Machine-learning estimates, not calculations

Formula  Theory  Remark  Result
Pm-3m LaPd3(111) on Pnna BiTaO4(100)  ML-r²SCAN+rVV10  this method failed a lab check: work of separation  work of interfacial separation 1.64 J m⁻²
Fm-3m NiSi2(111) on Cmc21 MoP2(010)  ML-r²SCAN+rVV10  -  work of interfacial separation 1.65 J m⁻²
Pm-3n V3Sn(110) on P63/mmc Zr(0001)  ML-r²SCAN+rVV10  -  work of interfacial separation 4.19 J m⁻²
Pb (111)/S-ended Ti2SC (0001) interface  ML-r²SCAN+rVV10  this method has passed no lab check, and failed one on pairs that react  work of separation (WoS) 0.93 J m⁻²
CaGa2As2 (10-14) with a Pd4S (100) overlayer  ML-r²SCAN+rVV10  this method failed a lab check: work of separation  work of interfacial separation 2.12 J m⁻²
P63/mmc Ti2AlC(0001) on Cmc21 HfGeTe4(010)  ML-r²SCAN+rVV10  this method failed a lab check: work of separation  work of interfacial separation 2.72 J m⁻²
Y2SiO5 (11-1) with a tetragonal YSi2 (103) overlayer  ML-r²SCAN+rVV10  this method failed a lab check: work of separation  work of interfacial separation 1.04 J m⁻²
Fm-3m ScS(100) on P6/mmm YSi2(10-10)  ML-r²SCAN+rVV10  -  work of interfacial separation 1.09 J m⁻²
SrTiO3 (100) with a Cu2ZnGeSe4 (001) overlayer  ML-r²SCAN+rVV10  -  work of interfacial separation 0.89 J m⁻²
VRh3 (111) with a NbB2 (0001) overlayer  ML-r²SCAN+rVV10  -  work of interfacial separation 5.55 J m⁻²
Mg2Ge (110) with a SrZnO2 (100) overlayer  ML-r²SCAN+rVV10  -  work of interfacial separation 1 J m⁻²
P6/mmm ScB2(11-20) on Pnma Co2Si(001)  ML-r²SCAN+rVV10  -  work of interfacial separation 3.77 J m⁻²
P-31m Ta2N(0001) on Fm-3m LuS(100)  ML-r²SCAN+rVV10  -  work of interfacial separation 2.83 J m⁻²
Pnnm FeSe2(001) on P42/mnm TiO2(101)  ML-r²SCAN+rVV10  -  work of interfacial separation 0.62 J m⁻²
BeO2H2 (001) with a MgF2 (100) overlayer  ML-r²SCAN+rVV10  -  work of interfacial separation 1.06 J m⁻²
BaMg2Bi2 (0001) with a Mg3NF3 (100) overlayer  ML-r²SCAN+rVV10  -  work of interfacial separation 0.83 J m⁻²
R3c BiFeO3(11-20) on I-42m Cu2WS4(001)  ML-r²SCAN+rVV10  -  work of interfacial separation 0.4 J m⁻²
P4/mmm MnAl(001) on R-3m KHoS2(10-14)  ML-r²SCAN+rVV10  this method failed a lab check: work of separation  work of interfacial separation 1.49 J m⁻²
Ta4N5 (100) with a NbPd3 (101) overlayer  ML-r²SCAN+rVV10  -  work of interfacial separation 3.89 J m⁻²
Al (001)/TeO2 (101) interface  ML-r²SCAN+rVV10  this method failed a lab check: a work of adhesion's change between two substrates  work of separation (WoS) 1.84 J m⁻²
Pmmm KAuO2(010) on I-42d CdSnAs2(100)  ML-r²SCAN+rVV10  -  work of interfacial separation 0.23 J m⁻²
Ra (110) with a Ti2O (0001) overlayer  ML-r²SCAN+rVV10  -  work of interfacial separation 1.74 J m⁻²
hexagonal CdS (11-20) with a Mo3Ge (110) overlayer  ML-r²SCAN+rVV10  this method failed a lab check: work of separation  work of interfacial separation 2.28 J m⁻²
Si2N2O (100) with a Nb2O5 (100) overlayer  ML-r²SCAN+rVV10  -  work of interfacial separation 2.98 J m⁻²
Ir (001)/W-ended WC (0001) interface  ML-r²SCAN+rVV10  this method has passed no lab check, and failed one on pairs that react  work of separation (WoS) 6.42 J m⁻²
CuAl (11-2) with a LaMg2 (110) overlayer  ML-r²SCAN+rVV10  -  work of interfacial separation 2.73 J m⁻²
MgF2 (101) with an In (110) overlayer  ML-r²SCAN+rVV10  this method failed a lab check: work of separation  work of interfacial separation 0.26 J m⁻²
Im-3m Mo(111) on Cmc21 MoP2(021)  ML-r²SCAN+rVV10  -  work of interfacial separation 3.63 J m⁻²
Al4CO4 (110) with a Cu3Al (100) overlayer  ML-r²SCAN+rVV10  this method failed a lab check: work of separation  work of interfacial separation 1 J m⁻²
P4/mmm NbIr(101) on P4/mmm Sr2Nb5O9(001)  ML-r²SCAN+rVV10  -  work of interfacial separation 2.38 J m⁻²
tetragonal ZrO2 (100) with a CaTi2O4 (001) overlayer  ML-r²SCAN+rVV10  this method failed a lab check: work of separation  work of interfacial separation 1.75 J m⁻²
cubic TaN (100) with a NbRu (110) overlayer  ML-r²SCAN+rVV10  -  work of interfacial separation 3.54 J m⁻²